Machine-learning estimates for materials that may not exist (not calculations).

ZrCrAs(101) surface (Pnma)
functional: ML-RPBE
*OH adsorption energy ΔE from RPBE: -1.99 eV

CaYPd6 (P4/mmm)
functional: ML-DFT (r2SCAN)
ρ(300 K): 11.5 μΩ cm

NdZnPO (P4/nmm), (112) surface, from the bulk band edges
functional: ML-DFT (r2SCAN)
remark: 4f levels left out
ionization energy: 4.19 eV

Sr2CaBi2 (Ibam)
functional: ML-r²SCAN+rVV10
G-modulus: 15.0 GPa

Co79La17Al4 glass
functional: ML-DFT (r2SCAN)
remark: a learned potential made the glass
ΔE_form: 0.04 eV per atom

La5Y3Cd2O14 (C2)
functional: ML-r²SCAN and HSE06
total (electronic + ionic) dielectric constant: 16.0

amorphous Sb34Ge27Se27As12
functional: ML-r²SCAN+rVV10
remark: a learned potential made the glass
Young's modulus of elasticity: 32.8 GPa

Bi2Se2S(10-10) surface (P-3m1)
functional: ML-r²SCAN+rVV10
ionization energy: 5.54 eV

N8Cl7O9F (P-1)
functional: ML-r²SCAN+rVV10
estimated energy band gap: 1.53 eV

HfTh21ZrP9(111) surface (Cmcm)
functional: ML-DFT (r2SCAN)
surface energy σ: 1.31 J/m²

Bi4MnTeSe6 (P63mc), Mn_Bi–Bi_Mn double antisite, charge: 0
functional: ML-DFT (r2SCAN)
formation energy of a close antisite pair: 0.47 eV

amorphous In2O3-Al2O3-ZnO (34.7 mol% ZnO and 24.8 mol% Al2O3, balance In2O3)
functional: ML-r²SCAN+rVV10
remark: a learned potential made the glass
ΔE_form: -2.17 eV per atom

BaTaAs2(010) surface (Cmcm)
functional: ML-r²SCAN+rVV10
surface energy σ: 0.64 J/m²

AlCa5P (P4/mmm)
functional: ML-DFT (r2SCAN)
mean linear CTE at 300 K: 16.6 ppm/°C

ZrTa2Al3Ga (P2/m)
functional: ML-DFT (r2SCAN)
formation energy: -0.42 eV per atom

BaZn3Si2Ag4O10 (P63/m), T = 300 K
functional: ML-DFT (r2SCAN)
isotopically pure lattice thermal conductivity: 1.20 W m-1 K-1

Ti83Nb12B5 glass
functional: ML-DFT (r2SCAN)
remark: a learned potential made the glass
ΔE_form: 0.07 eV per atom

CuMgTa2O7 (C2)
functional: ML-DFT (r2SCAN)
hole effective mass mh*: 8.8 m_e

YBa7Ir12O36(O2) (P1), neutral O vacancy, O-rich
functional: ML-DFT (r2SCAN)
formation energy: 0.47 eV

face-centered cubic palladium(111) surface
functional: ML-DFT (r2SCAN)
carbon adsorption energy calculated with the r²SCAN functional: 1.95 eV

Sr3InRhO6 (R-3c), substitutional Fe impurity at the Rh site (FeRh)
functional: ML-r²SCAN with HSE06 band edges
remark: further charges may be stable
charge-state transition level (0/-1) referenced to the VBM: 3.00 eV

BaPd2Zn2 (Fddd), neutral Ba vacancy, Ba-rich
functional: ML-r²SCAN+rVV10
formation energy: 3.19 eV

In3GaO6 (Cmc21), (010) surface
functional: an ML model of the study of adsorption in HSE06+D4 (starting from r²SCAN+rVV10's structures)
ΔE_S* (HSE06+D4): 0.30 eV

Au3Rh7Hf2 (R-3m)
functional: ML-DFT (r2SCAN)
formation energy: -0.43 eV per atom